BiGaO3 in R3c was studied in ML-r2SCAN shifted to the HSE06 gap + SOC, where its ordinary-ray index of refraction at a wavelength of 589 nm equals 2.5.